Task: estimate the ML-r2SCAN+rVV10 with HSE06 band edges result for P4mm BaTiO3(100) on Pnnm OsAs2(001).
Answer: valence offset (film less substrate) -2.3 eV

Task: estimate the ML-r2SCAN+rVV10 with HSE06 band edges result for a PbO(100) [Pbcm]/La$_{2}$Pd$_{2}$O$_{5}$(110) [P4$_{2}$/m] junction.
Answer: valence offset (film less substrate) -0.6 eV

Task: estimate the ML-r2SCAN+rVV10 with HSE06 band edges result for a Nb$_{2}$O$_{5}$(100) [C2/c]/YTaO$_{4}$(001) [P2/c] junction.
Answer: valence offset (film less substrate) 0.1 eV

Q: What does ML-r2SCAN+rVV10 with HSE06 band edges give for a Lu$_{2}$Si$_{2}$O$_{7}$(110) [C2/m]/GdScO$_{3}$(100) [Pnma] junction (remark: 4f levels left out)?
A: The valence offset (film less substrate) is -0.6 eV.

Q: What does ML-r2SCAN+rVV10 with HSE06 band edges give for P2/c GdTaO4(001) on Fd-3m C(110) (remark: 4f levels left out)?
A: The valence offset (film less substrate) is -2.4 eV.

Q: What does ML-r2SCAN+rVV10 with HSE06 band edges give for the LiNbO3(11-20)/LiCoO2(0001) interface?
A: The valence offset (film less substrate) is -2.3 eV.

Q: What does ML-r2SCAN+rVV10 with HSE06 band edges give for a RbF(100) [Fm$\bar{3}$m]/Bi$_{2}$Te$_{2}$Se(0001) [R$\bar{3}$m] junction?
A: The valence offset (film less substrate) is -2.4 eV.

Q: What does ML-r2SCAN+rVV10 with HSE06 band edges give for Fdd2 Sr3As4(010) on P-3m1 SrMg2Sb2(0001)?
A: The valence offset (film less substrate) is -0.3 eV.

Q: What does ML-r2SCAN+rVV10 with HSE06 band edges give for a CaF$_{2}$(111) [Fm$\bar{3}$m]/TiS$_{2}$(0001) [P$\bar{3}$m1] junction?
A: The valence offset (film less substrate) is -3.3 eV.

Q: What does ML-r2SCAN+rVV10 with HSE06 band edges give for an InP(110) [F$\bar{4}$3m]/C(111) [Fd$\bar{3}$m] junction?
A: The valence offset (film less substrate) is 0.1 eV.

Task: estimate the ML-r2SCAN+rVV10 with HSE06 band edges result for C2/m Sc2Si2O7(110) on F-43m InP(110).
Answer: valence offset (film less substrate) -3.2 eV

Task: estimate the ML-r2SCAN+rVV10 with HSE06 band edges result for a Ga$_{2}$AsP(001) [P$\bar{4}$m2] [zincblende (100)]/La$_{2}$Sn$_{2}$O$_{7}$(100) [Fd$\bar{3}$m] junction.
Answer: valence offset (film less substrate) 3.0 eV

Q: What does ML-r2SCAN+rVV10 with HSE06 band edges give for P-3m1 MgBr2(0001) on Fdd2 Ba3P4(110)?
A: The valence offset (film less substrate) is -4.5 eV.

Task: estimate the ML-r2SCAN+rVV10 with HSE06 band edges result for a SrCaSi(001) [Pnma]/InP(111)B [F$\bar{4}$3m] junction.
Answer: valence offset (film less substrate) 0.6 eV

Q: What does ML-r2SCAN+rVV10 with HSE06 band edges give for P4/nmm BiOBr(001) on P63/mmc Li3P(0001)?
A: The valence offset (film less substrate) is -3.2 eV.

Task: estimate the ML-r2SCAN+rVV10 with HSE06 band edges result for a PbTe(100) [Fm$\bar{3}$m]/OsSb$_{2}$(110) [Pnnm] junction.
Answer: valence offset (film less substrate) 0.3 eV

Task: estimate the ML-r2SCAN+rVV10 with HSE06 band edges result for a Ga$_{2}$AsP(100) [P$\bar{4}$m2] [zincblende (110)]/CuCl(100) [F$\bar{4}$3m] junction.
Answer: valence offset (film less substrate) 0.4 eV

Task: estimate the ML-r2SCAN+rVV10 with HSE06 band edges result for F-43m SiC(110) on I-42d CuInSe2(103).
Answer: valence offset (film less substrate) -0.9 eV

Task: estimate the ML-r2SCAN+rVV10 with HSE06 band edges result for a Cu$_{3}$PSe$_{4}$(110) [Pmn2$_{1}$]/GeO$_{2}$(10$\bar{1}$0) [P3$_{1}$21] junction.
Answer: valence offset (film less substrate) 3.5 eV

Task: estimate the ML-r2SCAN+rVV10 with HSE06 band edges result for F-43m CuI(110) on P42/mnm FeGa3(101).
Answer: valence offset (film less substrate) -0.3 eV

Task: estimate the ML-r2SCAN+rVV10 with HSE06 band edges result for a HfO$_{2}$(110) [Fm$\bar{3}$m]/WSe$_{2}$(0001) [P6$_{3}$/mmc] junction, coincidence cell 2.
Answer: valence offset (film less substrate) -1.3 eV

Task: estimate the ML-r2SCAN+rVV10 with HSE06 band edges result for a V$_{2}$O$_{5}$(001) [P2$_{1}$/m]/ZrO$_{2}$(100) [P4$_{2}$/nmc] junction.
Answer: valence offset (film less substrate) -1.7 eV

Q: What does ML-r2SCAN+rVV10 with HSE06 band edges give for a NaBr(100) [Fm$\bar{3}$m]/SnO(001) [P4/nmm] junction?
A: The valence offset (film less substrate) is -2.6 eV.

Task: estimate the ML-r2SCAN+rVV10 with HSE06 band edges result for a Sr$_{3}$SiO(010) [Pnma]/TeO$_{2}$(110) [P4$_{1}$2$_{1}$2] junction.
Answer: valence offset (film less substrate) 2.8 eV